Within ML-r2SCAN+U, SrTi₅Ga₇S₃O₂₈ (P1) (remark: without LO-TO splitting) is found to have a highest zone-center phonon of 1040 cm⁻¹.
Y₆CoSi₂S₁₄ (P1) was studied in ML-r²SCAN, where its hole mass equals 7.3 m_e.